# Machine-learning estimates

We ran ML-r2SCAN on Y3RhCo2Zn2In in Amm2 and found that its elastic stiffness C66 is 48 GPa.

When LaRh3Ga2 in P6/mmm is calculated with ML-r2SCAN, the luminous transmittance of a 10 nm thick film is 28 %.